Approximate values from a learned model for materials that may not exist (not first-principles results).

We ran ML-r2SCAN meta-GGA on tetragonal LaPdTiSi2 in P4/nmm and found that its 33 component of the elastic stiffness tensor in Voigt notation is 176 GPa.